Surrogate-model predictions for materials that may not exist

amorphous Sc0.8Zr0.2O1.6 on monolayer MoTe2 / ML-r2SCAN with hybrid band edges (remark: a learned potential made the glass; this method failed a lab check) / conduction band offset (CBO, Sc$_{0.8}$Zr$_{0.2}$O$_{1.6}$ relative to MoTe$_2$): 2.1 eV
a-SnO$_{1.45}$N$_{0.36}$–InP interface / ML-r2SCAN with hybrid band edges (remark: a learned potential made the glass; this method failed a lab check) / conduction band offset (CBO, Sn$_1$O$_{1.45}$N$_{0.36}$ relative to InP): -0.1 eV